* β-Al0.5In0.25Ga1.25O3/β-AlIn0.25Ga0.75O3 heterojunction on a (001) β-Al1.25In0.5Ga0.25O3 substrate: an ML model of a dielectric-dependent hybrid + SOC (remark: this method failed a lab check) electron barrier from β-Al0.5In0.25Ga1.25O3 into β-AlIn0.25Ga0.75O3 0.33 eV
* CaSe in Pnma, vacancy-mediated Se self-diffusion, ion charge: -2, path: the easiest: ML-r2SCAN+rVV10 on a learned potential's paths E_m 1.47 eV
* CuAu(101) on Cu2O(111) (cuprite structure): ML-r2SCAN+rVV10 (remark: this method failed a lab check) work of separation 1.76 J/m^2
* SrBe3V8Sn4O32 in P21: ML-HSE06 hybrid DFT optical permittivity ε_opt 3.26
* R-3m Bi(01-12)/Pm-3m Ca3SnO(110) interface: ML-r2SCAN+rVV10 (remark: this method failed a lab check) work of separation 0.91 J/m^2
* MgRuAl4 in Pmma: ML-r2SCAN meta-GGA shear modulus μ 58 GPa
* Zn0.375Cd0.625S/Si heterojunction on a (110) GaAs substrate: ML-HSE06 + SOC (remark: this method failed a lab check) hole barrier from Zn0.375Cd0.625S into Si -1.42 eV
* a-Si–Mg–Ta–O–N (24 at.% Si, 6.6 at.% Mg, 6.3 at.% Ta, 48.6 at.% O and 14.5 at.% N): an ML model of a learned potential mass density ρ_m 3.64 g/cm3
* Sr2Fe2Rh2IrB4 in Amm2: ML-r2SCAN meta-GGA plasma frequency 2.02 eV
* non-crystalline Si<sub>0.77</sub>Al<sub>0.14</sub>Ca<sub>0.09</sub>O<sub>1.84</sub>: ML-r2SCAN meta-GGA (remark: a learned potential made the glass) DC dielectric constant 4.94
* Rb2AgCl3 in Pnma, temperature: 300: ML-r2SCAN+rVV10 isotope-pure κ_ph at room temperature, averaged over directions (BTE, r2SCAN) 0.50 W/m·K
* AsAu in Pm-3m, (211)-oriented surface: ML-r2SCAN meta-GGA surface energy per unit area 0.24 J/m^2
* TaNi2B3IrPd in I-4, (101)-oriented surface: ML-r2SCAN meta-GGA surface energy per unit area 2.31 J/m^2
* Ta3Cr12Bi2Au3Se30 in P63/mcm: ML-r2SCAN meta-GGA (remark: without LO-TO splitting) highest phonon wavenumber at q = 0 (without LO–TO splitting) 305 cm^-1
* Cu3Sb in P63cm: ML-r2SCAN+rVV10 K_0 112 GPa
* C4H14Cl4N2Pb in P-1: ML-r2SCAN+rVV10 effective mass of a hole (m*_h) 0.73 m_e
* Cu4HfSe4 in C2: ML-HSE06 hybrid DFT estimated band gap 2.11 eV
* Ba4RaHf5O15 in R-3m: ML-r2SCAN meta-GGA K_0 169 GPa
* a-SiO2/a-HfO2 (oxide layer: 75% Li + 25% Zr): ML-r2SCAN meta-GGA (remark: a learned potential made the glass; this method failed a lab check; the HfO2 is largely crystalline) V_t shift -0.739 V
* Sb2(SO4)3 in R-3: ML-r2SCAN, quasi-harmonic to first order r2SCAN-calculated average linear thermal expansivity at room temperature 16.2 ppm/K
* Ti4Nb4Ni2B in R3m: ML-r2SCAN meta-GGA ΔE_f -0.24 eV per atom
* LiNd(SO4)2 in P-1: ML-r2SCAN meta-GGA total (electronic + ionic) dielectric constant 8.3
* LaYIn2Bi4 in Pm: ML-HSE06 hybrid DFT estimated band gap 0.00 eV
* Cu2BeSnSe4 in I-42m, (105)-oriented surface: ML-RPBE adsorption energy of atomic oxygen at the GGA-RPBE level 0.97 eV